Approximate values from a learned model for possibly hypothetical materials (not calculations).

crystal; symmetry; method; E_f [eV/atom]
monoclinic PtSeO₄; No. 15; ML-r2SCAN+rVV10; -0.5